Machine-learning estimates, not calculations

When the Au_C-N_Si complex in β-carborundum is calculated with surrogate HSE (remark: shallow levels aren't counted), the transition level above valence band (-1/-2) is 1.81 eV.
We ran ML-estimated HSE on the N_O-Cr_i complex in monoclinic hafnium(IV) oxide (P21/c, No. 14) (remark: shallow levels aren't counted) and found that its transition level above valence band (+3/+2) is 1.59 eV.
When the Ba_B-V_B complex in h-boron nitride is calculated with surrogate HSE (remark: shallow levels aren't counted), the transition level above valence band (-2/-3) is 4.86 eV.
When the Be_Al-Ge_Al complex in alpha-aluminum(III) oxide (R-3c, No. 167) is calculated with estimated HSE (remark: shallow levels aren't counted), the transition level above valence band (-2/-4) is 8.09 eV.